At the ML-r2SCAN with HSE06 band edges level, a Ti(Si) center in trisilicon tetranitride in #176 (remark: further charges may be stable) shows a transition level above valence band (0/-1) of 3.8 eV.